## C17H9Cl2NSb3Pb [P-1]
ML-r2SCAN+rVV10 results
elastic shear modulus: 11.6 GPa

## cubic NaCl (110)/monoclinic LaTaO4 (001)
ML-r2SCAN+rVV10 with HSE06 band edges results
valence band step from LaTaO4 to NaCl: -0.49 eV

## RbV2AsO8 [P-3]
ML-r2SCAN results
electron effective mass m*: 3.6 m_0

## CuMnP [P-62m], (11-21)-oriented surface
ML-r2SCAN results
γ_surf: 0.86 J/m²

## Fe5Pb3 [Pmmn], (001) surface
ML-r2SCAN results
γ_surf: 0.45 J/m²

## AsCl6P [P1]
ML-r2SCAN+rVV10 results
electron effective mass m*: 2.56 m_0

## AuMnSnTa [F-43m]
ML-r2SCAN results
incompressibility: 138 GPa

## amorphous Nb0.6P0.4O2.5 on GaN
ML-r2SCAN with hybrid band edges results
remark: a learned potential made the glass; this method failed a lab check
conduction band step from GaN to Nb0.6P0.4O2.5: 1.25 eV